Calculated results with some random noise added

monoclinic HfZrO₄ [Pc, no. 7], vacancy–Ga defect pair (V_O–Ga_Hf), an ordered alloy by approximate DFT-HSE06 -> binding energy (positive if they attract) (Ga_Hf(0) + v_O(+2) → Ga_Hf–v_O(+2)) 0.59 eV
Si, Na–In defect pair (Naᵢ–In_Si) by approximate DFT-HSE06 -> binding energy (positive if they attract) (In_Si(-1) + Na_i(+1) → In_Si–Na_i(0)) 0.47 eV